ML-r²SCAN predicts that NaYBr4 (P2/c) has an electronic permittivity by r2SCAN of 3.06.
ML-r²SCAN predicts that K13In3PH2O11 (C2/m) has an electronic permittivity by r2SCAN of 3.02.
ML-r²SCAN gives CsSbSO2F6 (No. 14) an electronic permittivity of 2.13.
ML-r2SCAN+U predicts that LiInMn3O8 (P3m1) has an electronic permittivity of 5.87.
ML-HSE predicts that LaHfO3F (No. 7) has an electronic permittivity of 3.72.
ML-r2SCAN+U and HSE06 gives cobalt(II) fluorosulfate (CoS2O6F2) (No. 147) an electronic permittivity of 2.29.
ML-r2SCAN and HSE06 gives TeSnF6 (No. 148) an electronic permittivity of 2.86.
ML-r2SCANh gives Ti3SnO7 (No. 11) an electronic permittivity of 5.84.
ML-r2SCAN+U and HSE06 gives YbBi2O4I (No. 123) an electronic permittivity of 5.57.
ML-HSE predicts that C22H12S2 (No. 1) has an electronic permittivity of 3.70.
ML-HSE predicts that MgTeO4 (No. 65) has an electronic permittivity of 3.50.
ML-HSE gives MoPb10SO16 (No. 7) an electronic permittivity of 4.99.
ML-r²SCAN gives AlGaFe14O24 (P-1) an electronic permittivity by r2SCAN of 5.96.
ML-HSE predicts that TiTe3O8 (Ia-3) has an electronic permittivity of 4.81.
ML-HSE gives sodium tetrathiostannate (Na4SnS4) (No. 114) an electronic permittivity of 3.72.
ML-HSE gives Sr15Te3Se8S4 (P42) an electronic permittivity of 4.76.
ML-HSE06, on the structure from r2SCAN+U+rVV10 predicts that CaFeScO4 (No. 12) has an electronic permittivity of 4.03.
ML-r²SCAN predicts that Sr2ZnTeO6 (No. 166) has an electronic permittivity by r2SCAN of 3.75.
ML-r²SCAN predicts that La4CuAl3O12 (No. 4) has an electronic permittivity of 5.61.
ML-HSE gives aluminum niobate (AlNbO4) (No. 15) an electronic permittivity of 4.00.
ML-r²SCAN gives Ba5Ag2O8 (No. 139) an electronic permittivity of 4.83.
ML-r²SCAN predicts that NaSbS2 (P-6m2) has an electronic permittivity by r2SCAN of 8.4.
ML-r²SCAN predicts that GaOF (No. 146) has an electronic permittivity by r2SCAN of 2.76.
ML-r2SCAN+U and HSE06 predicts that LuRhO3 (Pnma) has an electronic permittivity of 6.30.